Predictions of a model fitted to DFT for known or invented materials (not simulated directly):

Q: What does ML-HSE06 + spin-orbit coupling give for InAlAs (75% In)/InGaAs (43.75% In), strained to InP (001) (remark: this method failed a lab check)?
A: The barrier height for electrons going from the first layer to the second layer is -0.17 eV.

Q: What does ML-r²SCAN+U give for a neutral Cu vacancy in BaLaCuTiO6 [P4/mmm] (Cu-rich)?
A: The formation enthalpy is 3.63 eV.

Q: What does ML-r²SCAN+rVV10 with HSE06 band edges give for cubic CsBr(110) deposited on rhombohedral Ga₇Te₁₀(011̄2)?
A: The barrier height for holes going from the film to the substrate is -2.23 eV.

Task: estimate the ML-HSE06 result for monoclinic Na₆TeO₆ [P2₁/c].
Answer: electronic part of the relative permittivity (ε_el) 2.70